Within ML-DFT (r2SCAN), rhombohedral TlPb4Sb3O13 [R3m, rhombohedral] is found to have a G-modulus of 72 GPa. Within ML-r2SCAN+rVV10, orthorhombic Na3CuTe2 [Pnma, orthorhombic] is found to have a G-modulus of 14.7 GPa.